formula	symmetry	theory	resistivity at 300 K [μΩ cm]
Pr₃Ni₄Sn₂Co₂	Immm, No. 71	ML-PBEsol	89
Ag₅In	Pnma, No. 62	ML-r²SCAN	5.2
Fe₂PdPt₈	C2/m, No. 12	ML-r²SCAN	28.0
ZnTe₃Pd₇Rh₆	I4/mmm, No. 139	ML-r²SCAN	37.0
KCuAs	F4̄3m, No. 216	ML-r²SCAN	30.5
HfPd₅Sn	P4/mmm, No. 123	ML-r²SCAN	15.6
ScPd₂Au	Pmmn, No. 59	ML-r²SCAN	10.5
Nb₃Mo₁₃	R3̄m, No. 166	ML-r²SCAN	5.9
Ca2Rh3P3	Immm	ML-r²SCAN	59
Hf₄ScN₅	Cmme, No. 67	ML-r²SCAN	16.0
VAu₂	P6/mmm, No. 191	ML-r²SCAN	28.5
MoTcC2	R-3m	ML-PBEsol	13.4
NdSbTe	P4/nmm, No. 129	ML-r²SCAN	28.2
Nd₂Zn₁₁Ga₃Ge₆	P4mm, No. 99	ML-r²SCAN	32.6
Zr₃PdAl₃Ge₂	P6̄2m, No. 189	ML-r²SCAN	88
FePd₃Be₁₆Al₄	P4/mmm, No. 123	ML-r²SCAN	17.0
Sr2ZnGa18Ni6Pd3	Cmcm	ML-PBEsol	19.5
CoBi₂	C2/m, No. 12	ML-PBEsol	58
La₅B₆	Cmmm, No. 65	ML-PBEsol	88
GaOs₃N₂	P6₃/mmc, No. 194	ML-r²SCAN	29.0
Pt₅PdSi	P4/mmm, No. 123	ML-PBEsol + SOC	16.6
Nb₅W₂	R3̄m, No. 166	ML-r²SCAN	13.5
LaPt₂	Pbam, No. 55	ML-r²SCAN	41.2
Nb3Ga	Pm-3n	ML-PBEsol + SOC	109
La₃Al₂N₂	P2₁/m, No. 11	ML-r²SCAN	87
Ba₂AuGa	R3m, No. 160	ML-r²SCAN	73
YNi₂Ge₂	I4/mmm, No. 139	ML-r²SCAN	21.3
KCu₂Al₃	P6/mmm, No. 191	ML-r²SCAN	11.7
TaV	Imma, No. 74	ML-PBEsol + SOC	70
IrZn₂Sb	P6₃/mmc, No. 194	ML-r²SCAN	36.8
Hf₆Ti₅N₅O₂	Cmmm, No. 65	ML-r²SCAN	37.5
Bi2CrS4	R-3m	ML-PBEsol + SOC	151